{"formula": "trigonal SrCd2Cl6", "sg": "P-31m", "xc": "ML-r2SCAN+rVV10", "formation energy [eV per atom]": -1.92}
{"formula": "Pb5C6Br3", "sg": "C2/m", "xc": "ML-DFT-r2SCAN", "formation energy [eV per atom]": -0.31}
{"formula": "triclinic Mg3Al6Sn2GeAs12", "sg": "P-1", "xc": "ML-DFT-r2SCAN", "formation energy [eV per atom]": -0.49}
{"formula": "Bi2MgCrO6", "sg": "P-1", "xc": "ML-r2SCAN+U", "formation energy [eV per atom]": -1.87}